Estimated by a model fitted to DFT

Pm-3m NbO(100) on Pmn21 Ag3PS4(100) by ML-r2SCAN+rVV10 (remark: this method failed a lab check: work of separation) => work of interfacial separation 2.46 J/m2